Approximate values from a learned model for materials that may not exist (not calculations).

Task: estimate the ML-r2SCAN result for melt-quenched amorphous Mg–Si–Ti–O–N (21.1 at.% Mg, 19.4 at.% Si, 2.6 at.% Ti, 41 at.% O and 16 at.% N) (remark: a learned potential made the glass).
Answer: formation energy E_f -2.39 eV per atom

Q: What does ML-r2SCAN give for amorphous Si67Al19Sr14 oxide (remark: a learned potential made the glass)?
A: The formation energy E_f is -3.03 eV per atom.

Q: What does ML-r2SCAN+D3 give for melt-quenched amorphous GaSiSbSe (atomic ratio Ga:Si:Sb:Se = 8:11:39:42) (remark: a learned potential made the glass)?
A: The formation energy E_f is -0.19 eV per atom.

Q: What does ML-r2SCAN+D3 give for melt-quenched amorphous SiAsSbSeS (atomic ratio Si:As:Sb:Se:S = 17:10:22:9:42) (remark: a learned potential made the glass)?
A: The formation energy E_f is -0.33 eV per atom.

Q: What does ML-r2SCAN+D3 give for amorphous Ge21Si29Te17Se33 (remark: a learned potential made the glass)?
A: The formation energy E_f is -0.10 eV per atom.

Q: What does ML-r2SCAN give for melt-quenched amorphous Ga₃₇.₆Y₂.₄O₆₀ (remark: a learned potential made the glass)?
A: The formation energy E_f is -2.32 eV per atom.

Task: estimate the ML-r2SCAN+D3 result for melt-quenched amorphous GeSiSbS (atomic ratio Ge:Si:Sb:S = 41:11:7:41) (remark: a learned potential made the glass).
Answer: formation energy E_f -0.19 eV per atom

Task: estimate the ML-r2SCAN result for melt-quenched amorphous Al₁₃Y₁₁.₉Si₈.₄La₅O₆₁.₇ (remark: a learned potential made the glass).
Answer: formation energy E_f -3.40 eV per atom

Q: What does ML-r2SCAN give for melt-quenched amorphous La₁₆.₂Ti₁₂.₆Si₇.₂O₆₄ (remark: a learned potential made the glass)?
A: The formation energy E_f is -3.36 eV per atom.

Task: estimate the ML-r2SCAN+D3 result for melt-quenched amorphous GeTeSe (atomic ratio Ge:Te:Se = 54:39:7) (remark: a learned potential made the glass).
Answer: formation energy E_f 0.04 eV per atom

Task: estimate the ML-r2SCAN result for melt-quenched amorphous Si₂₅.₉Mg₅.₈La₄.₃O₆₄ (remark: a learned potential made the glass).
Answer: formation energy E_f -3.02 eV per atom

Q: What does ML-r2SCAN+D3 give for melt-quenched amorphous GeSiSe (atomic ratio Ge:Si:Se = 9:6:85) (remark: a learned potential made the glass)?
A: The formation energy E_f is -0.07 eV per atom.

Task: estimate the ML-r2SCAN result for amorphous Ta55Si34La11 oxide (remark: a learned potential made the glass).
Answer: formation energy E_f -3.03 eV per atom

Task: estimate the ML-r2SCAN+D3 result for melt-quenched amorphous SiAsSeS (atomic ratio Si:As:Se:S = 12:30:36:22) (remark: a learned potential made the glass).
Answer: formation energy E_f -0.20 eV per atom

Q: What does ML-r2SCAN give for melt-quenched amorphous Si–Al–O–N (25.3 at.% Si, 11.3 at.% Al, 55.2 at.% O and 8.2 at.% N) (remark: a learned potential made the glass)?
A: The formation energy E_f is -2.67 eV per atom.

Q: What does ML-r2SCAN give for amorphous Te62Y38 oxide (remark: a learned potential made the glass)?
A: The formation energy E_f is -2.17 eV per atom.

Q: What does ML-r2SCAN give for melt-quenched amorphous Si–Al–La–O–N (24.3 at.% Si, 8.4 at.% Al, 7.2 at.% La, 36.7 at.% O and 23.5 at.% N) (remark: a learned potential made the glass)?
A: The formation energy E_f is -2.34 eV per atom.

Task: estimate the ML-r2SCAN result for amorphous Sb66La34 oxynitride with 23% N (remark: a learned potential made the glass).
Answer: formation energy E_f -1.96 eV per atom

Q: What does ML-r2SCAN give for amorphous Si57Y34Ta9 oxynitride with 9% N (remark: a learned potential made the glass)?
A: The formation energy E_f is -3.04 eV per atom.

Task: estimate the ML-r2SCAN+D3 result for amorphous Sb7Si3Ge90 (remark: a learned potential made the glass).
Answer: formation energy E_f -0.12 eV per atom

Q: What does ML-r2SCAN give for amorphous Sc53Si47 oxynitride with 14% N (remark: a learned potential made the glass)?
A: The formation energy E_f is -3.02 eV per atom.

Task: estimate the ML-r2SCAN+D3 result for amorphous Ge28Sb16Te56 (remark: a learned potential made the glass).
Answer: formation energy E_f 0.02 eV per atom

Q: What does ML-r2SCAN+D3 give for melt-quenched amorphous GeSiS (atomic ratio Ge:Si:S = 72:15:13) (remark: a learned potential made the glass)?
A: The formation energy E_f is -0.13 eV per atom.

Task: estimate the ML-r2SCAN+D3 result for amorphous Si24Sb20Se56 (remark: a learned potential made the glass).
Answer: formation energy E_f -0.26 eV per atom